Crystal & Symmetry & Functional & Magnetic moment [μB per atom] \\
\hline
Na2ZrTe3 & C2/m & ML-hybrid DFT (HSE06) & 0.000 \\
Ta13Ga2Sn5Pt2 & P-6m2 & ML-DFT (r2SCAN) & 0.000 \\